Surrogate-model predictions

[ML-estimated r2SCAN+rVV10] LaTe (100) [Fm-3m] on MgS (100) [Fm-3m] (remark: this method failed a lab check: work of separation): work per unit area to separate the interface into two free surfaces = 0.56 J m-2
[ML-estimated r2SCAN+rVV10] NbAu2 (10-11) [P6/mmm] on RbTbSe2 (10-14) [R-3m] (remark: this method failed a lab check: work of separation): work per unit area to separate the interface into two free surfaces = 1.16 J m-2